Surrogate-model predictions

{"formula": "hexagonal Pm(0001) on an α2-Ti3Al(0001) substrate", "xc": "estimated r²SCAN+rVV10", "work of separation [J/m²]": 2.81}